Values estimated by a neural network for known or invented materials (not first-principles results):

ML-DFT-HSE06 run on HfCaO2Cl2 [No. 92] finished: estimated band gap = 6.44 eV
ML-DFT-r2SCAN run on Zr4Nb18Ag3Rh5Au6 [No. 200] finished: shear modulus = 70 GPa
ML-DFT-r2SCAN run on RbDyS2 [No. 166], (0001) surface finished: surface energy = 0.53 J/m²
ML-DFT-r2SCAN run on La6Si2Bi [No. 71] finished: plasma frequency = 1.41 eV
ML-DFT-r2SCAN run on Sr2SnTe3F2 [P21] finished: electronic permittivity by r2SCAN = 6.60
ML-DFT-HSE06 run on Mg2GeTe4 [No. 62] finished: estimated band gap = 1.13 eV
ML-DFT-r2SCAN run on a-MgO-SiO2-Sc2O3 (molar ratio 68.1:23.8:8.1) (remark: a learned potential made the glass) finished: formation energy = -3.02 eV/atom
ML-DFT-HSE06 run on BiGaF5 [No. 71] finished: electronic permittivity = 2.57
ML-DFT-r2SCAN run on CdY7Ag2Ge6As4 [No. 160], (11-26) surface finished: surface energy = 0.98 J/m²
ML-DFT-r2SCAN run on AuCr2Se4 [Fd-3m] (remark: without LO-TO splitting) finished: highest zone-center phonon frequency = 272 cm⁻¹
ML-DFT-r2SCAN run on Sr24Sn3GeO32 [No. 221] finished: bulk modulus = 95 GPa
ML-r²SCAN+rVV10 with HSE06 band edges run on monolayer ZrSe2 on Td-MoTe2 (remark: this method failed a lab check) finished: electron barrier = 0.24 eV
ML-DFT-r2SCAN run on NbCoGe4MoPt [No. 166] finished: resistivity at 300 K = 40.6 μΩ cm
ML-RPBE run on Sr2Li3Be6Ni3Ge5 [No. 5], (10-1) surface finished: adsorption energy of C by RPBE = 2.47 eV
ML-DFT-r2SCAN run on Cs4HgIn12Sb6P4 [No. 121] finished: mean lattice thermal conductivity with one isotope of each element at 300 K by the Boltzmann equation in r2SCAN = 1.10 W/(m K)
ML-DFT-r2SCAN run on Co84Cr11Si5 amorphous alloy (remark: a learned potential made the glass) finished: density = 8.40 g/cm³
ML-DFT-r2SCAN run on CZn5Ga2 [No. 71] finished: formation energy = 0.10 eV per atom
ML-r²SCAN with HSE06 band edges run on Na2S [No. 225], Mg(Na) (remark: further charges may be stable) finished: transition level above valence band (+1/0) = 3.42 eV
ML-DFT-r2SCAN run on Sc2FeB2Ru [P-1] finished: formation energy = -0.56 eV per atom
ML-DFT-r2SCAN run on a-SiO2-La2O3-Y2O3 (molar ratio 78:18.3:3.7) (remark: a learned potential made the glass) finished: formation energy = -3.23 eV/atom
an ML model of the study of a defect (r²SCAN, against HSE06's band edges, with one trapped carrier's self-interaction removed) run on Mg2GeO4 [Fd-3m], N on Ge's site (remark: further charges may be stable) finished: defect's formation energy in mid-gap, under the growth that favours it = 6.83 eV
ML-DFT-r2SCAN run on SrMgTi2O6 [No. 15] finished: hole mass = 3.6 m_e
ML-r²SCAN, from the Fermi surface run on ThHfN2 [I41/amd] finished: mean plasma frequency = 6.27 eV
ML-r²SCAN+U run on Y2O2Te [No. 139] finished: estimated band gap = 1.37 eV